Surrogate-model predictions

Compound, System, Functional, Binding energy with pair and constituents neutral [eV]
monoclinic HfO2, Si_Hf-Ni_i pair, ML-predicted HSE06, 1.39